Rough figures, taken from calculations and perturbed at random

HfZrO4 (Pc), Ta on Hf's site next to a vacancy of Zr, an ordered alloy / approximate hybrid DFT (HSE06) (remark: the host may rearrange around Ta_Hf–v_Zr(0); Ta_Hf–v_Zr can rearrange into a lower defect) / (0/-1) acceptor level above the valence band 2.12 eV
diamond cubic elemental silicon, O–Te defect pair (O(i)–Te(Si)) / approximate hybrid DFT (HSE06) / (+1/0) donor level above the valence band 1.43 eV
beta-gallium sesquioxide, vacancy–F defect pair (VGa–FO) / approximate hybrid DFT (HSE06) / (+1/0) donor level above the valence band 1.51 eV
monoclinic hafnium(IV) oxide, Ta–Lu defect pair (TaHf–LuHf) / approximate hybrid DFT (HSE06) / (-1/-2) double acceptor level above the valence band 5.96 eV
h-BN (P63/mmc), N on B's site next to Si on B's site / approximate hybrid DFT (HSE06) (remark: the host may rearrange around N_B–Si_B(0); the host may rearrange around N_B–Si_B(-1)) / (0/-1) acceptor level above the valence band 4.3 eV
tungstenite (tungsten(IV) sulfide) (P63/mmc, no. 194), vacancy–C defect pair (VS–CS) / approximate hybrid DFT (HSE06) / (0/-1) acceptor level above the valence band 1.17 eV
cubic yttrium sesquioxide (Ia-3, no. 206), Si–Si defect pair (SiY–SiY) / approximate hybrid DFT (HSE06) (remark: the host may rearrange around Si_Y–Si_Y(+4)) / (+4/+3) transition level above the valence band 0.62 eV
InGaZnO4 (P2/m), Al on Zn's site next to a vacancy of In, an ordered alloy / approximate hybrid DFT (HSE06) (remark: Al_Zn–v_In(+1) can rearrange into a lower defect; the host may rearrange around Al_Zn–v_In(+1); Al_Zn–v_In can rearrange into a lower defect) / (+1/-1) transition level above the valence band 0.99 eV
m-zirconium(IV) oxide, Ta–C defect pair (TaZr–CO) / approximate hybrid DFT (HSE06) / (+5/-1) transition level above the valence band 2.29 eV
cubic diindium trioxide, F–Zn defect pair (F(i)–Zn(In)) / approximate hybrid DFT (HSE06) (remark: Zn_In–F_i(0) can rearrange into a lower defect; the host may rearrange around Zn_In–F_i(0); Zn_In–F_i can rearrange into a lower defect) / (0/-1) acceptor level above the valence band 1.07 eV
alpha-aluminum(III) oxide (R-3c, no. 167), vacancy–Cl defect pair (VO–ClO) / approximate hybrid DFT (HSE06) / (+3/+2) triple donor level above the valence band 3.38 eV
zinc-blende ZnS (F-43m, no. 216), vacancy–Ag defect pair (VZn–AgZn) / approximate hybrid DFT (HSE06) (remark: Ag_Zn–v_Zn(+1) can rearrange into a lower defect; the host may rearrange around Ag_Zn–v_Zn(+1); the host may rearrange around Ag_Zn–v_Zn(0); Ag_Zn–v_Zn can rearrange into a lower defect) / (+1/0) donor level above the valence band -0.32 eV
germanium-I, P–vacancy pair (VGe–PGe) / approximate hybrid DFT (HSE06) / (-1/-2) double acceptor level above the valence band 0.42 eV
2H-WSe2 (P63/mmc), O on Se's site next to interstitial H / approximate hybrid DFT (HSE06) / (+1/0) donor level above the valence band 1.59 eV
periclase (magnesium monoxide), N–F defect pair (NO–FO) / approximate hybrid DFT (HSE06) / (+2/+1) double donor level above the valence band 0.79 eV
rutile (titanium(IV) oxide), Al atom occupying a Ti lattice site (AlTi) / approximate hybrid DFT (HSE06) (remark: sensitive to the host's soft mode) / (0/-1) acceptor level above the valence band 0.31 eV